Approximate values: calculated results with some random noise added.

Question: For an yttrium substitutional on zirconium neighboring a carbon substitutional on oxygen in ordered Hf0.5Zr0.5O2 (Pc, no. 7, alloy with ordered site occupancy), what is the metastable acceptor level (0/-) above Ev in approximate r²SCAN? Answer: 2.31 eV.
What does approximate PBE0 give for the metastable double donor level (2+/+) above Ev of an oxygen vacancy in disilicon dinitride oxide (Cmc21, no. 36)? about 2.08 eV.
Evaluating the metastable transition level (4+/3+) above Ev for a carbon substitutional on oxygen neighboring a carbon substitutional on oxygen in hafnium dioxide (Pca21, no. 29) (remark: C_O–C_O(+4) may not be converged; a level of C_O–C_O may be missing) with approximate HSE gives about 3.38 eV.
For Ge on Al's site next to a vacancy of N in wurtzite AlN (P63mc), the metastable double acceptor level (-/2-) above Ev at the approximate r²SCAN level of theory is about 3.87 eV.
The value we adopt for the approximate HSE metastable double donor level (2+/+) above Ev of a fluorine substitutional on oxygen neighboring a fluorine substitutional on oxygen in alpha-quartz germanium oxide (P3121, no. 152) is 3.8 eV.
If you need the metastable acceptor level (0/-) above Ev for a zirconium substitutional on lanthanum neighboring a germanium substitutional on lanthanum in hexagonal lanthanum(III) oxide (remark: Ge_La–Zr_La(0) has rearranged away from the named sites; the host may rearrange around Ge_La–Zr_La(0)), approximate HSE gives 4.67 eV.
Our approximate r²SCAN estimate of the metastable donor level (+/0) above Ev for a sulfur substitutional on oxygen neighboring an iron substitutional on gallium in monoclinic gallia is about 1.03 eV.
Approximate r²SCAN predicts the metastable double acceptor level (-/2-) above Ev for a lanthanum vacancy neighboring an yttrium substitutional on lanthanum in hexagonal lanthanum(III) oxide (remark: the host may rearrange around Y_La–v_La(-1)) to be 1.52 eV.
With approximate HSE, the metastable triple acceptor level (2-/3-) above Ev for hydrogen at an interstitial site neighboring a magnesium vacancy in magnesia (Fm-3m, no. 225) is 5.44 eV.
For fluorine at an interstitial site neighboring a carbon substitutional on oxygen in α-quartz silicon dioxide (remark: C_O–F_i can rearrange into a lower defect), the approximate HSE metastable double acceptor level (-/2-) above Ev is 6.84 eV.
According to approximate HSE, the metastable donor level (+/0) above Ev for N on O's site next to interstitial Li in monoclinic HfO2 (P21/c) equals about 0.89 eV.
Q: What is the approximate r²SCAN metastable double acceptor level (-/2-) above Ev for a silicon substitutional on scandium neighboring a magnesium substitutional on scandium in bixbyite scandium(III) oxide? A: 4.7 eV.
The predicted metastable double acceptor level (-/2-) above Ev for an indium vacancy neighboring a tin substitutional on indium in bixbyite indium sesquioxide (Ia-3, no. 206), using approximate HSE, is 1.3 eV.
In the approximate HSE description of a lanthanum substitutional on aluminum neighboring a germanium substitutional on aluminum in alpha-aluminium oxide (remark: some electrons of Ge_Al–La_Al(-3) may be the host's own), the metastable triple acceptor level (2-/3-) above Ev is 7.77 eV.
The approximate HSE functional places the metastable donor level (+/0) above Ev for an oxygen vacancy neighboring a lanthanum vacancy in hexagonal lanthanum(III) oxide (P-3m1, no. 164) (remark: the host may rearrange around v_La–v_O(+1); the host may rearrange around v_La–v_O(0)) at 2.2 eV.
For the metastable transition level (3-/4-) above Ev for Sr on Hf's site next to Sr on Hf's site in monoclinic HfO2 (P21/c), the approximate r²SCAN value is about 0.63 eV.
